tungsten(110) on bismuth oxide (−101) (bismite structure)
functional: ML-r2SCAN+rVV10
remark: this method failed a lab check
work of separation: 2.29 J m⁻²

nickel(001) on B-terminated niobium diboride (0001) (aluminium diboride structure)
functional: ML-r2SCAN+rVV10
remark: this method failed a lab check
work of separation: 4.88 J m⁻²

cadmium(0001) on yttrium phosphate (100) (zircon structure)
functional: ML-r2SCAN+rVV10
remark: this method failed a lab check
work of separation: 0.49 J m⁻²

titanium aluminide (101) on silica(0001) (quartz structure)
functional: ML-r2SCAN+rVV10
remark: this method failed a lab check
work of separation: 0.23 J m⁻²

nickel monoaluminide (110) on zinc oxide (10−10) (wurtzite structure)
functional: ML-r2SCAN+rVV10
remark: this method failed a lab check
work of separation: 1.67 J m⁻²

gallium(010) on lanthanum scandate (001) (orthorhombic perovskite structure)
functional: ML-r2SCAN+rVV10
remark: this method failed a lab check
work of separation: 1.13 J m⁻²

gallium(010) on La-terminated lanthanum oxyorthosilicate (010) (X1 oxyorthosilicate structure)
functional: ML-r2SCAN+rVV10
remark: this method failed a lab check
work of separation: 0.85 J m⁻²

Cr(110) on NiGe(210) (MnP structure)
functional: ML-r2SCAN+rVV10
remark: this method failed a lab check
work of separation: 3.24 J m⁻²